- bismuth indium yttrium oxide BiIn2YO8 in Cmmm, no. 65: ML-r2SCAN meta-GGA single-crystal elastic constant C13 115 GPa
- Al12 Cu1 Ga3 Ir2 La6 in C2/m, no. 12: ML-r2SCAN meta-GGA bulk modulus 82 GPa